{"compound": "MgNb2O4", "space_group": "Pm", "system": "(110) surface, from the bulk band edges", "method": "ML-HSE06", "valence band maximum below the vacuum level [eV]": 4.01}
{"compound": "CuSr₂H₆", "space_group": "#139", "method": "ML-r²SCAN", "compression modulus [GPa]": 53}
{"compound": "Mo3Se2S20", "space_group": "P4/nmm", "system": "temperature: 300", "method": "ML-r²SCAN+rVV10", "mean κ_lat at 300 K with no phonon–isotope scattering (r2SCAN phonon BTE) [W/m-K]": 1.20}
{"compound": "CdScSb₂ (102) surface", "space_group": "#129", "method": "ML-r²SCAN+rVV10", "electron work function [eV]": 4.29}
{"compound": "TiVIrC", "space_group": "P63mc", "method": "ML-r²SCAN, quasi-harmonic to first order", "direction-averaged linear expansion coefficient αL(300 K) computed with the r2SCAN functional [×10⁻⁶ K⁻¹]": 6.8}
{"compound": "Tb on c-BN(001)", "method": "ML-r²SCAN", "interfacial energy γ [J m⁻²]": 1.00}
{"compound": "CdSc2S4", "space_group": "Pnma", "method": "ML-r²SCAN, averaged at 300 K, over all directions", "average effective mass of holes [mₑ]": 0.84}
{"compound": "ZrCoBi(110)/CeO₂(110) interface, fit 2", "method": "ML-r²SCAN+rVV10 with HSE06 band edges", "band offset VBM(film) − VBM(substrate) [eV]": 2.41}
{"compound": "VLa₄SeS₂", "space_group": "#10", "method": "ML-r²SCAN+rVV10", "E_form [eV per atom]": -1.71}
{"compound": "KZn₂BO₃Cl₂", "space_group": "#155", "system": "nitrogen substitutional on oxygen (NO), in the growth that favours it most", "method": "ML-r²SCAN with HSE06 band edges", "remark": "further charges may be stable", "ΔHf (EF = E_VBM + Eg/2) [eV]": 2.27}
{"compound": "FeSbO₃ (110) surface", "space_group": "#36", "method": "ML-r²SCAN+U", "valence band maximum below the vacuum level [eV]": 5.93}
{"compound": "ThLiNaS₃", "space_group": "#11", "system": "at 300 K", "method": "ML-r²SCAN", "isotopically pure lattice thermal conductivity [W/m-K]": 1.57}